monolayer Bi2Se3 on Sb(01-12) by ML-r²SCAN+rVV10 -> unrelaxed work of separation 0.34 J/m²